Estimated by a model fitted to DFT

[ML-HSE06] zinc-blende GaAs (F-43m), Na on Ga's site next to interstitial F (remark: shallow levels aren't counted): 0/-1 level below the conduction band minimum = 1.17 eV
[ML-predicted HSE06] tetragonal SrTiO3, nearest-neighbour pair of Ga on the Ti sublattice and P substituting for O (remark: shallow levels aren't counted): CBM-referenced depth of ε(+6/+4) = 2.35 eV
[ML-predicted HSE06] α-Al2O3, complex of F on the O site and an extra, interstitial O atom (remark: shallow levels aren't counted): charge transition level (-1/-3) below the conduction band minimum = 0.05 eV
[surrogate HSE06] α-quartz SiO2, F replacing an O atom paired with Sb on the Si site (remark: shallow levels aren't counted): transition level below conduction band (0/-2) = 1.14 eV
[ML-estimated HSE06] ZrSiO4 (I41/amd), I_O-Cu_i complex (remark: shallow levels aren't counted): +2/0 thermodynamic level below the CBM = 1.62 eV
[estimated HSE06] 4H-SiC (P63mc), 1NN complex of the Co interstitial with substitutional Sb on the C site (remark: shallow levels aren't counted): +2/+1 transition level relative to the CBM (downward) = 1.12 eV
[estimated HSE06] zinc-blende GaP (F-43m), one Te atom in place of a host P atom adjacent to the Co_i defect (remark: shallow levels aren't counted): CBM-referenced depth of ε(+1/0) = 0.5 eV
[ML-estimated HSE06] zinc-blende BAs, interstitial Cl and K on the B sublattice on neighbouring sites (remark: shallow levels aren't counted): CBM-referenced depth of ε(-1/-2) = 0.05 eV
[surrogate HSE06] wurtzite GaN (P63mc), F at a N site paired with a Li interstitial (remark: shallow levels aren't counted): transition level below conduction band (+3/+1) = 1.24 eV
[estimated HSE06] polar orthorhombic HfO2, Ca_Hf-H_i pair (remark: shallow levels aren't counted): ε(+2/+1) measured down from the conduction band edge = 5.58 eV